README: all listed values are machine-learned estimates of what the stated method would give and should not be cited as calculations or measurements. Some random noise has been added.

With surrogate HSE06, the pairwise binding energy for Te on the O sublattice next to the H_O substitutional defect in θ-Al2O3 (remark: all defects neutral) is -0.69 eV.
We report the surrogate r2SCAN solute segregation energy (energy with the dopant at its preferred interface site less that with it in the semiconductor) for a single Ru interstitial at the ZrW2 (relaxed from COD 1540828)/Si(110) interface (remark: an idealized interface) as -3.7 eV.
Modelling substitutional Mg on the Si site in the interfacial region of amorphous Al0.5Ca0.5O0.91N0.23/Si3Ge(001) (remark: an idealized interface; a learned potential made the glass) with surrogate r2SCAN, one finds that the best-site segregation energy is -2.1 eV.
The entry for As substituting for Si at the junction of W and Si(001) (remark: an idealized interface) records the surrogate r2SCAN bulk-to-interface segregation energy as about -0.80 eV.
Entry for a substitutional Ru atom and the Ru interstitial side by side in Si (remark: all defects neutral): surrogate HSE06 binding energy = 1.8 eV.
The surrogate HSE06 number for the neutral-state binding energy of the nearest-neighbour pair of S at an interstitial site and the In-on-Y substitution in Y2O3 (Ia-3) is about 1.4 eV.
With surrogate r2SCAN, the relaxed work of adhesion for Ti(0001) deposited over a sheet density of 6.1e14 S atoms per cm² on orthorhombic perovskite-type LaScO3(010) (remark: not checked against measurements) is 1.55 J/m2.
For reference, the surrogate HSE06 pairing energy (isolated neutral defects minus neutral pair, positive if bound) for Ge containing Hf at an interstitial site and Pt occupying one Ge site as nearest neighbours is 2.0 eV.
For an interstitial Ti atom at the interface between PtGe2 (CaCl2 type) and Ge(001) (remark: an idealized interface), surrogate r2SCAN gives the interfacial segregation energy as -2.6 eV.
Property: neutral-state binding energy; system: a single W interstitial with an interstitial Cu atom as its nearest neighbour in silicon; surrogate HSE06 value: 0.7 eV.
Here the work of separation after relaxation for the interface between Re(0001) and Ta-ended CuAl2-type Ta2B(001) containing B impurities at 2.0e14 cm⁻² (remark: not checked against measurements) is given by surrogate r2SCAN as 5.27 J/m².
Note on Na at an interstitial site at the interface between TiPt3 and Ge(001) (remark: an idealized interface): segregation energy (dopant energy at the best interface site minus that inside the semiconductor) with surrogate r2SCAN is -0.66 eV.
